Machine-learning estimates, not calculations

Task: estimate the ML-estimated HSE06 result for a complex of selenium replacing an oxygen atom and titanium at a hafnium site in ferroelectric orthorhombic HfO2.
Answer: association energy for Se_O(+2) + Ti_Hf(0) → Se_O–Ti_Hf(+2) 1.01 eV

Q: What does ML-estimated HSE06 give for Bi on C's site next to O on C's site in 4H-SiC?
A: The binding energy associated with Bi_C(-1) + O_C(0) → Bi_C–O_C(-1) is 1.47 eV.

Task: estimate the ML-predicted HSE06 result for the 1NN complex of Ca on the Al sublattice with the O interstitial in wurtzite AlN (space group P63mc).
Answer: binding energy in the neutral charge state 0.99 eV

Task: estimate the ML-predicted HSE06 result for one Bi atom in place of a host Si atom as a nearest neighbour of an interstitial Mn atom in silicon (remark: shallow levels aren't counted).
Answer: transition level above valence band (+2/+1) 0.63 eV

Q: What does estimated HSE06 hybrid DFT give for the complex formed by vanadium at a substitutional site and Co in an interstitial position in cubic diamond (C)?
A: The pairing energy for p-type limit, E_F = E_v (positive if bound) is -0.4 eV.

Task: estimate the ML-predicted HSE06 result for the nearest-neighbour pair of the Ta_Ti substitutional defect and Be occupying one Ti site in anatase TiO2 (remark: shallow levels aren't counted).
Answer: transition level above valence band (+2/+1) 0.7 eV

Task: estimate the ML-estimated r2SCAN result for As on interstitial sites in charge state -1 in litharge-type SnO.
Answer: long-range migration barrier 0.93 eV

Q: What does estimated HSE06 give for Si on O's site next to Sr on Zr's site in monoclinic ZrO2 (space group P21/c)?
A: The binding energy when E_F lies at the host's own trapped hole's level is 0.46 eV.

Task: estimate the ML-predicted HSE06 result for Be replacing an Al atom next to interstitial Cl in theta-Al2O3 (space group C2/m) (remark: shallow levels aren't counted).
Answer: thermodynamic charge transition level (-1/-2) from the valence band 4.75 eV

Q: What does surrogate HSE06 give for the La_Y-Sn_Y complex in cubic Y2O3 (remark: shallow levels aren't counted)?
A: The ε(+2/+1) − E_V is 0.26 eV.

Q: What does surrogate HSE06 give for a Be atom at an interstitial site beside a Mg atom occupying a Ga site in β-Ga2O3?
A: The complex binding energy for total charge +1 is 1.16 eV.

Q: What does ML-estimated HSE06 give for the F_N-S_N pair in c-BN?
A: The fixed-charge binding energy (q = -1) is 2.33 eV.

Q: What does ML-estimated HSE06 give for hafnium replacing an indium atom next to a tin atom occupying an indium site in bixbyite In2O3 (space group Ia-3)?
A: The charge-neutral pair binding energy is -0.34 eV.

Q: What does ML-HSE06 give for the Mn_Ga-P_N pair in wurtzite GaN (space group P63mc)?
A: The binding energy (positive if they attract) (Mn_Ga(0) + P_N(0) → Mn_Ga–P_N(0)) is 0.64 eV.

Task: estimate the ML-HSE06 result for the 1NN complex of the O_i defect with a single Cu interstitial in rock-salt MgO.
Answer: neutral complex dissociation energy 2.06 eV

Task: estimate the estimated HSE06 result for the As_Mo-S_Mo pair in bulk 2H-MoS2.
Answer: binding energy when E_F lies at mid-gap 0.29 eV

Q: What does ML-predicted HSE06 give for Ta replacing a Hf atom next to a K_i interstitial in HfZrO4 (space group Pc) (an ordered alloy)?
A: The binding energy (positive if they attract) (Ta_Hf(-3) + K_i(+1) → Ta_Hf–K_i(-2)) is 1.04 eV.

Q: What does surrogate HSE06 give for a single Te atom replacing O next to substitutional P on the Si site in low quartz (SiO2) (remark: shallow levels aren't counted)?
A: The transition level above valence band (+1/-1) is 5.43 eV.